Estimates for ideal, clean interfaces

Q: What does ML-estimated r2SCAN+rVV10 give for the D8m pentatungsten trisilicide (100)/tetragonal barium trisulfide (001) interface (remark: this method failed a lab check: work of separation)?
A: The ideal work of separation (W_sep) is 1.94 J m⁻².

Q: What does ML-estimated r2SCAN+rVV10 give for the β-Mn-type Mo3Al2C (100)/orthorhombic diniobium carbide (100) interface?
A: The ideal work of separation (W_sep) is 4.78 J m⁻².

Q: What does ML-estimated r2SCAN+rVV10 give for P42/mnm RuO2(100) on F-43m HfPdSn(110) (remark: this method failed a lab check: work of separation)?
A: The ideal work of separation (W_sep) is 3.56 J m⁻².

Q: What does ML-estimated r2SCAN+rVV10 give for La(111) on MoSi2(110) (molybdenum disilicide structure) (remark: this method has passed no lab check, and failed one on pairs that react)?
A: The separation work is 2.71 J m⁻².

Q: What does ML-estimated r2SCAN+rVV10 give for the orthorhombic Pd3Te2 (010)/anti-ThCr2Si2-type La2BiO2 (103) interface?
A: The ideal work of separation (W_sep) is 1.28 J m⁻².

Q: What does ML-estimated r2SCAN+rVV10 give for the orthorhombic trinickel boride (001)/A15 tungsten (100) interface?
A: The ideal work of separation (W_sep) is 5.67 J m⁻².

Q: What does ML-estimated r2SCAN+rVV10 give for tungsten dioxide (100) (tugarinovite structure) covered by platinum (111) (remark: this method has passed no lab check, and failed one on pairs that react)?
A: The separation work is 2 J m⁻².

Task: estimate the ML-estimated r2SCAN+rVV10 result for I4/mcm Ta2Ni(110) on Fd-3m YNi2(111).
Answer: ideal work of separation (W_sep) 4.3 J m⁻²

Task: estimate the ML-estimated r2SCAN+rVV10 result for the β-Co (110)/tetragonal TiGa3 (001) interface.
Answer: ideal work of separation (W_sep) 4.22 J m⁻²

Task: estimate the ML-estimated r2SCAN+rVV10 result for the hexagonal lanthanum (0001)/enargite-type copper selenophosphate (010) interface (remark: this method failed a lab check: work of separation).
Answer: ideal work of separation (W_sep) 3.05 J m⁻²

Q: What does ML-estimated r2SCAN+rVV10 give for the α-V3S (110)/trigonal CaMg2Bi2 (0001) interface (remark: this method failed a lab check: work of separation)?
A: The ideal work of separation (W_sep) is 1.22 J m⁻².

Task: estimate the ML-estimated r2SCAN+rVV10 result for the hexagonal titanium (10-10)/hexagonal lanthanum (0001) interface.
Answer: ideal work of separation (W_sep) 2.75 J m⁻²

Task: estimate the ML-estimated r2SCAN+rVV10 result for Hf-ended hafnium diboride (0001) (aluminium diboride structure) covered by lead (001) (remark: this method has passed no lab check, and failed one on pairs that react).
Answer: separation work 2.49 J m⁻²

Task: estimate the ML-estimated r2SCAN+rVV10 result for the rhombohedral RbHoSe2 (10-11)/orthorhombic ScAlN2 (110) [wurtzite (10-10)] interface.
Answer: ideal work of separation (W_sep) 0.74 J m⁻²

Q: What does ML-estimated r2SCAN+rVV10 give for P63/mmc Nb2GaC(0001) on Fd-3m YPt2(111)?
A: The ideal work of separation (W_sep) is 4.92 J m⁻².

Q: What does ML-estimated r2SCAN+rVV10 give for the orthorhombic Ir2Si (001)/orthorhombic AlInN2 (100) [wurtzite (11-20)] interface (remark: this method failed a lab check: work of separation)?
A: The ideal work of separation (W_sep) is 2.43 J m⁻².

Q: What does ML-estimated r2SCAN+rVV10 give for the tetragonal Cu2HgGeS4 (110)/hexagonal lithium peroxide (10-10) interface?
A: The ideal work of separation (W_sep) is 0.29 J m⁻².

Task: estimate the ML-estimated r2SCAN+rVV10 result for the trigonal titanium ditelluride (0001)/tetragonal Hf3Si2 (110) interface.
Answer: ideal work of separation (W_sep) 2.41 J m⁻²

Q: What does ML-estimated r2SCAN+rVV10 give for the tetragonal magnesium silicon arsenide (110)/orthorhombic Ca3VN3 (001) interface?
A: The ideal work of separation (W_sep) is 1.61 J m⁻².

Q: What does ML-estimated r2SCAN+rVV10 give for the cubic PmPo (100)/cubic MgSe2 (100) interface (remark: this method failed a lab check: work of separation)?
A: The ideal work of separation (W_sep) is 1.06 J m⁻².

Q: What does ML-estimated r2SCAN+rVV10 give for the CsCl-type VTc (111)/trigonal silicon ditelluride (0001) interface?
A: The ideal work of separation (W_sep) is 3.01 J m⁻².

Q: What does ML-estimated r2SCAN+rVV10 give for the tetragonal molybdenum disilicide (110)/cubic sodium sulfide (111) interface (remark: this method failed a lab check: work of separation)?
A: The ideal work of separation (W_sep) is 0.76 J m⁻².

Q: What does ML-estimated r2SCAN+rVV10 give for Fm-3m Pd(111) on C2/m CoGe(110)?
A: The ideal work of separation (W_sep) is 3.61 J m⁻².

Q: What does ML-estimated r2SCAN+rVV10 give for the Fe2P-type palladium silicide (10-10)/trigonal magnesium iodide (0001) interface (remark: this method failed a lab check: work of separation)?
A: The ideal work of separation (W_sep) is 0.45 J m⁻².